# Properties predicted by machine learning for possibly hypothetical materials (not first-principles results)

With ML-DFT (r2SCAN), we obtain for Pr8OsRu7O28 (Fd-3m) a CBM effective mass of 2.0 m_e.
Calculations on LaAlS3 (R-3) with ML-DFT (r2SCAN) yield a CBM effective mass of 1.1 m_e.
With ML-DFT (r2SCAN), we obtain for In3AsSe3 (Pmm2) a CBM effective mass of 0.11 m_e.
Calculations on FrRuF5 (C2/c) with ML-r²SCAN+U yield a CBM effective mass of 33 m_e.
Calculations on CsAlP2S7 (P-6m2) with ML-r²SCAN+rVV10 yield a CBM effective mass of 1.2 m_e.
Calculations on RuAsTe (P21) with ML-DFT (r2SCAN) yield a CBM effective mass of 1.7 m_e.
With ML-r²SCAN+rVV10, we obtain for AlC3NH8Cl2 (P-1) a CBM effective mass of 1.0 m_e.
Calculations on Cs3KHf2O6 (P63/mcm) with ML-DFT (r2SCAN) yield a CBM effective mass of 0.6 m_e.